Rough figures, taken from calculations and perturbed at random

- m-hafnium oxide, La–vacancy defect pair (La_Hf–V_O): approximate DFT-HSE06 double acceptor level (-/2-) above Ev 5.45 eV
- wurtzite beryllium oxide (space group P6_3mc), Li–vacancy defect pair (Li_Be–V_O): approximate DFT-HSE06 (remark: Li_Be–v_O(-3) is lower with its parts further apart) transition level (-/3-) above Ev 8.66 eV
- HZO (space group Pc), N–Ta defect pair (N_O–Ta_Hf), ordered alloy phase: approximate DFT-HSE06 triple donor level (3+/2+) above Ev 1.68 eV
- baddeleyite (zirconia), Cl–Nb defect pair (Cl_O–Nb_Zr): approximate DFT-HSE06 double donor level (2+/+) above Ev 2.98 eV
- alpha-alumina, Ge–Hf defect pair (Ge_Al–Hf_Al): approximate DFT-HSE06 (remark: some electrons of Ge_Al–Hf_Al(-4) may be the host's own; Ge_Al–Hf_Al(-4) may not be converged; the host may rearrange around Ge_Al–Hf_Al(-4)) transition level (2-/4-) above Ev 7.73 eV
- zinc-blende gallium arsenide, Cu–Sn defect pair (Cu_Ga–Sn_Ga): approximate DFT-HSE06 acceptor level (0/-) above Ev 0.52 eV
- diamond cubic silicon, C–N defect pair (C_i–N_i): approximate DFT-HSE06 acceptor level (0/-) above Ev 0.98 eV
- β-silicon nitride, C–vacancy defect pair (C_Si–V_Si): approximate DFT-HSE06 (remark: C_Si–v_Si(-4) may not be converged; some electrons of C_Si–v_Si(-6) may be the host's own; C_Si–v_Si(-6) may not be converged; C_Si–v_Si can rearrange into a lower defect) transition level (4-/6-) above Ev 5.44 eV
- wurtzite aluminum nitride, Hf–Y defect pair (Hf_Al–Y_Al): approximate DFT-HSE06 acceptor level (0/-) above Ev 5.47 eV